Approximate values from a learned model for possibly hypothetical materials (not first-principles results).

CoZr3Se6 (R-3), (10-11) surface by ML-r²SCAN -> fluorine adsorption energy calculated with the r²SCAN functional -1.53 eV
Zn2Al2PN5 (Cmc21), (100) surface by an ML model of the study of adsorption in HSE06 (starting from r2SCAN+rVV10's structures) -> HSE06 adsorption energy of S -0.08 eV